Estimates from a network trained on simulations for possibly hypothetical materials.

a CuAl/Ga$_2$AsP(001) stack was studied in ML-r2SCAN with HSE06 band edges (remark: this method failed a lab check), where its barrier height Φ$_{Bp}$ equals 0.8 eV. Within ML-r2SCAN with HSE06 band edges, a NbN/In$_2$AsP(110) stack (remark: this method failed a lab check) is found to have a barrier height Φ$_{Bp}$ of 0.8 eV. Within ML-r2SCAN with HSE06 band edges, an YCo$_5$/InAs(001) stack (remark: this method failed a lab check) is found to have a barrier height Φ$_{Bp}$ of 0.8 eV. V3Sb on GaN(0001) was studied in ML-r2SCAN with HSE06 band edges (remark: this method failed a lab check), where its barrier height Φ$_{Bp}$ equals 2.8 eV. a TiPt$_8$/ZnO(10-10) stack was studied in ML-r2SCAN with HSE06 band edges (remark: this method failed a lab check), where its barrier height Φ$_{Bp}$ equals 2.5 eV. Within ML-r2SCAN with HSE06 band edges, a Ti$_2$Pd$_3$/AlSb(001) stack (remark: this method failed a lab check) is found to have a barrier height Φ$_{Bp}$ of 0.5 eV. Within ML-r2SCAN with HSE06 band edges, a VPt$_2$/c-BN(110) stack (remark: this method failed a lab check) is found to have a barrier height Φ$_{Bp}$ of 2.7 eV. Within ML-r2SCAN with HSE06 band edges, a Ta$_2$B/β-Ga$_2$O$_3$(100) stack (remark: this method failed a lab check) is found to have a barrier height Φ$_{Bp}$ of 4.0 eV. Within ML-r2SCAN with HSE06 band edges, a TiRu/InP(001) stack (remark: this method failed a lab check) is found to have a barrier height Φ$_{Bp}$ of 1.0 eV. a VCoSi/AlGaAs$_2$(001) stack was studied in ML-r2SCAN with HSE06 band edges (remark: this method failed a lab check), where its barrier height Φ$_{Bp}$ equals 0.8 eV. Within ML-r2SCAN with HSE06 band edges, a ZrGa$_2$/Si(001) stack (remark: this method failed a lab check) is found to have a barrier height Φ$_{Bp}$ of 0.9 eV. a Nb$_5$Si$_3$/4H-SiC(000-1) stack was studied in ML-r2SCAN with HSE06 band edges (remark: this method failed a lab check), where its barrier height Φ$_{Bp}$ equals 1.6 eV. an Y$_2$Au/Ga$_2$AsSb(110) stack was studied in ML-r2SCAN with HSE06 band edges (remark: this method failed a lab check), where its barrier height Φ$_{Bp}$ equals 0.4 eV. Within ML-r2SCAN with HSE06 band edges, a ZrVSi/3C-SiC(001) stack (remark: this method failed a lab check) is found to have a barrier height Φ$_{Bp}$ of 1.8 eV. Within ML-r2SCAN with HSE06 band edges, a Fe$_3$Si/In$_2$AsP(001) stack (remark: this method failed a lab check) is found to have a barrier height Φ$_{Bp}$ of 0.8 eV. a La$_3$Se$_4$/H-terminated diamond(111) stack was studied in ML-r2SCAN with HSE06 band edges (remark: this method failed a lab check), where its barrier height Φ$_{Bp}$ equals 1.4 eV. Ti3Cu4 on GaN(10-10) was studied in ML-r2SCAN with HSE06 band edges (remark: this method failed a lab check), where its barrier height Φ$_{Bp}$ equals 2.5 eV. Within ML-r2SCAN with HSE06 band edges, a ScSi/β-Ga$_2$O$_3$(001) stack (remark: this method failed a lab check) is found to have a barrier height Φ$_{Bp}$ of 4.4 eV. an ErBi/AlSb(001) stack was studied in ML-r2SCAN with HSE06 band edges (remark: this method failed a lab check; 4f levels left out), where its barrier height Φ$_{Bp}$ equals 0.8 eV. Within ML-r2SCAN with HSE06 band edges, a Sc$_3$RuC$_4$/Si(110) stack (remark: this method failed a lab check) is found to have a barrier height Φ$_{Bp}$ of 0.7 eV. GdSi2 on 6H-SiC(000-1) was studied in ML-r2SCAN with HSE06 band edges (remark: this method failed a lab check; 4f levels left out), where its barrier height Φ$_{Bp}$ equals 0.8 eV. a NbRh/GaN(10-10) stack was studied in ML-r2SCAN with HSE06 band edges (remark: this method failed a lab check), where its barrier height Φ$_{Bp}$ equals 2.3 eV. Within ML-r2SCAN with HSE06 band edges, a BaGe/3C-SiC(001) stack (remark: this method failed a lab check) is found to have a barrier height Φ$_{Bp}$ of 1.8 eV. a LaSi/InAlAs$_2$(001) stack was studied in ML-r2SCAN with HSE06 band edges (remark: this method failed a lab check), where its barrier height Φ$_{Bp}$ equals 1.2 eV.